These calculated values have been blurred a little, so none is exact

approximate HSE06 gives one Li atom in place of a host Ga atom and As on the N sublattice side by side in wurtzite GaN (remark: As_N–Li_Ga can rearrange into a lower defect) a pair binding energy (As_N(+1) + Li_Ga(0) → As_N–Li_Ga(+1)) of 2.88 eV.
approximate HSE06 gives a complex of a single O interstitial and the Si-on-Hf substitution at nearest-neighbour separation in polar orthorhombic HfO2 a binding energy when E_F lies at mid-gap of 0.96 eV.
approximate HSE06 gives a vacancy left by a missing N atom immediately neighbouring an interstitial H atom in wurtzite AlN (remark: the atom fills the vacancy) a binding energy evaluated at mid-gap of 1.51 eV.
approximate HSE06 gives a complex of the Ge-on-La substitution and the N-on-O substitution at nearest-neighbour separation in hexagonal La2O3 (remark: Ge_La–N_O(+5) may not be converged; N_O(+4) may not be converged) an energy lowering upon pairing, Ge_La(+1) + N_O(+4) → Ge_La–N_O(+5) of 0.73 eV.
approximate HSE06 predicts that one Si atom in place of a host C atom immediately neighbouring the Mg-on-Si substitution in 4H-SiC in P63mc (remark: Mg_Si–Si_C(+4) may not be converged) has a binding energy associated with Mg_Si(+1) + Si_C(+1) + 2 h⁺ → Mg_Si–Si_C(+4) of 4.66 eV.
approximate HSE06 predicts that C replacing an O atom next to a Ge_Al substitution in α-Al2O3 has a binding energy (positive if they attract) (C_O(-2) + Ge_Al(+1) → C_O–Ge_Al(-1)) of 2.49 eV.
approximate HSE06 gives the Ga-on-In substitution immediately neighbouring Ti at a site normally held by In in bixbyite In2O3 in Ia-3 a binding energy at E_F = the conduction band's bottom of 0.15 eV.
approximate HSE06 gives fluorine on the oxygen site paired with yttrium in place of one germanium atom in quartz-type GeO2 (remark: Y_Ge can rearrange into a lower defect) a pair binding energy (F_O(-1) + Y_Ge(-1) → F_O–Y_Ge(-2)) of 0.15 eV.